Estimates, from a fitted model

# ML-estimated ε_0; ML-estimated ΔH_f [eV/at.]; ML-estimated energy gap [eV]; ML-estimated linear coefficient of thermal expansion [ppm/°C]
Gd3PSe2S [C2/m]: 17.0 -2.06 1.55 10
Cs2NaNdFe2O6: 13.5 -2.18 2.44 16
BaB1.92Nd0.08O4: 7.6 -3.00 6.08 15
Tb6Li3AsO13: 14.4 -3.26 4.83 11
Rb2IO3N [Pnma]: 5.7 -1.11 3.52 40
ScP5O14 [C2/c]: 5.7 -2.63 7.13 12
VO2F: 23.3 -2.50 2.34 22
Li2PNS2 [Cmc21]: 8.0 -1.00 3.92 17
TaFe2ScO6: 21.2 -2.66 1.96 7.3
CsCoH3 [Pm-3m]: 10.0 -0.17 2.25 24
Ca4CB3O10: 9.1 -2.97 6.35 11
Cu0.1Ag0.9I: 7.1 -0.32 2.69 19
TaLu3O7: 20.7 -3.67 4.40 9
Ta2SnZnO8: 21.0 -2.60 4.29 5.8
NbMg2LaN4 [Pmn21]: 16.3 -1.28 2.80 7.9
KNaLaTaTe5: 13.7 -1.04 1.19 21